Task: estimate the ML-r2SCAN+U result for Sr2VHfO6 (Fmm2).
Answer: ΔEf -3.3 eV atom⁻¹

Task: estimate the ML-r2SCAN result for the (130) surface of Ti2TcO6 (Pnnm).
Answer: ionization energy 6.1 eV